{"formula": "LaMgP2", "sg": "P21/c", "xc": "ML-DFT (r2SCAN)", "G-modulus [GPa]": 40.3}